Predictions of a model fitted to DFT for materials that may not exist (not simulated directly):

With ML-r2SCAN with hybrid band edges, we obtain for the a-Ta0.7Sc0.3O2.2/GaN insulator-semiconductor interface (remark: a learned potential made the glass; this method failed a lab check) an electron barrier of 1.51 eV.
Calculations on a-GeZrAlYOx (Ge:Zr:Al:Y = 50:21:17:12) with ML-r2SCAN with HSE06's shift (remark: a learned potential made the glass; this method failed a lab check) yield an estimated Tauc gap of 5.06 eV.
Calculations on a-Al2O3 with a crystalline Mo3HfN4 overlayer with ML-r²SCAN (remark: a learned potential made the glass; this method failed a lab check) yield an effective work function of 3.45 eV.
With ML-r²SCAN, we obtain for Rb2K3IO6 (space group C2/m) a hole mass of 11.4 m_e.
With ML-HSE, we obtain for Na2HfGe2O7 (space group P-1) an estimated band gap of 5.46 eV.
Calculations on monolayer MoSe2 supported on Bi (0001) with ML-r2SCAN+rVV10 yield a unrelaxed work of separation of 0.29 J/m².
With ML-r2SCAN with HSE06 band edges, we obtain for Mo on B's site in B3Mo4O16F (space group P-1) (remark: further charges may be stable) a transition level above valence band (0/-1) of 3.51 eV.
With ML-HSE, we obtain for a (001)-oriented KNaTi3Pb3O16 surface (space group C2/m) (from the bulk band edges) an ionization potential of 6.45 eV.
With ML-r²SCAN, we obtain for an YZn3/AlGaAs2 (001) stack an interface energy of -0.10 J/m².
With ML-r²SCAN, we obtain for Ba3RuO5 (space group Immm) a plasma frequency of 1.80 eV.
With ML-r²SCAN, we obtain for Ti2GeTe6O17 (space group Pm) an estimated band gap of 2.64 eV.
With ML-r²SCAN, we obtain for MgB2W2O10 (space group I4_1/acd) an energy of formation of -2.44 eV per atom.
With ML-r²SCAN, we obtain for VNi9In2 (space group Cmcm) a mean linear thermal expansion at 300 K of 12.0 ppm/K.
Calculations on amorphous As71Ta29 oxynitride with 40% N with ML-r²SCAN (remark: a learned potential made the glass) yield a formation energy of -1.54 eV/atom.
With ML-r2SCAN+rVV10 with HSE06 band edges, we obtain for monolayer MoSSe (Se side down) supported on NbS2 (remark: this method failed a lab check) an electron barrier of 1.84 eV.
With ML-r2SCAN+rVV10 with HSE06 band edges, we obtain for Ag (001) on LiYF4 (112) (scheelite structure) an electron barrier of 3.87 eV.
With ML-GGA-PBEsol, we obtain for a (010)-oriented AgGe4As3Pd4Se2 surface (space group Cmm2) a surface energy of 0.59 J/m².
With ML-r²SCAN, we obtain for amorphous As41Sr40Ta19 oxide (remark: a learned potential made the glass) a formation energy of -2.69 eV/atom.
With ML-r2SCAN+rVV10, we obtain for bilayer Nb3SnSe8 (remark: this method failed a lab check) a work of separation of 0.343 J/m².
With ML-r2SCAN and r2SCAN+rVV10, we obtain for K3Ag3P2 (space group R-3m) an electronic permittivity of 7.16.
With ML-r2SCAN+rVV10, we obtain for Ti2NbSi5NiPb9 (space group P2_1/m) an energy of formation of -0.08 eV per atom.
With ML-r2SCAN+rVV10, we obtain for a-Sb–Te–Se (17 at.% Sb, 31 at.% Te and 52 at.% Se) (remark: a learned potential made the glass) a density of 5.24 g/cm³.
Calculations on PbP2O6 (space group P4_2/mnm) (temp. 300 K) with ML-r²SCAN yield an isotopically pure lattice thermal conductivity of 1.76 W/(m K).
Calculations on TiZn4Ga4Ge3N12 (space group P2_1/c) with ML-GW (G0W0@HSE06) yield an estimated band gap of 3.74 eV.
Calculations on the Sc_{In} defect in orthorhombic AgInS2 (at the chemical potential limit most favorable to the defect) with ML-r2SCAN with HSE06 band edges (remark: further charges may be stable) yield a formation energy with Fermi level in mid gap of 0.43 eV.
Calculations on the a-Ho0.7Hf0.3O1.65/monolayer WSe2 insulator-semiconductor interface with ML-r2SCAN with hybrid band edges (remark: a learned potential made the glass; this method failed a lab check; 4f levels left out) yield an electron barrier of 2.49 eV.
With ML-HSE, we obtain for Si5As6O25 (space group R3) an electronic permittivity of 2.67.
Calculations on Pt5PdP (space group P4/mmm) with ML-r²SCAN yield a shear modulus of 59 GPa.
Calculations on La3CoGa (space group C2/m) with ML-r²SCAN yield a resistivity at 300 K of 190 μΩ cm.
With ML-r²SCAN, we obtain for Mg2CuGa4 (space group P4/mmm) a bulk modulus of 66 GPa.
Calculations on Y5CoGe2 (space group Pnma) with ML-r2SCAN+rVV10 yield a bulk modulus of 66 GPa.
Calculations on a (112)-oriented Mn2FeAu5 surface (space group P4/mmm) with ML-r²SCAN yield a work function of 4.67 eV.